Na2P2Se6 [#12] | ML-r2SCAN | hole effective mass 1.40 m0
SrO2 [#139], migration of the Sr vacancy, ion charge: 2, path: the easiest | ML-HSE06 on a learned potential's paths | migration energy 1.17 eV
film of a-B0.8Ge0.2O1.6 on GaN | ML-r²SCAN with hybrid band edges (remark: a learned potential made the glass; this method failed a lab check) | conduction band offset E_c(B0.8Ge0.2O1.6) − E_c(GaN) 3.57 eV
AlAs1−xPx (x = 0.125)/AlxGa1−xAs (x = 0.75) heterojunction (substrate: GaAs(110)) | ML-HSE06 with spin–orbit coupling (remark: this method failed a lab check) | conduction band offset E_c(Al0.75Ga0.25As) − E_c(AlAs0.875P0.125) 0.17 eV
Na4ZnWO6 [C2] | ML-r2SCAN | shear modulus μ 53 GPa
CaCs2Sb4O12 [#123] | ML-r2SCAN | electron effective mass m* 0.31 m0
orthorhombic CdP2, O atom occupying a P lattice site (O_P) | ML-HSE06 (remark: further charges may be stable) | acceptor level (0/−) above E_v 1.17 eV
Cr(110)/ZrO2-terminated BaZrO3(001) | ML-r²SCAN+rVV10 with HSE06 band edges | Φ_Bn 0.96 eV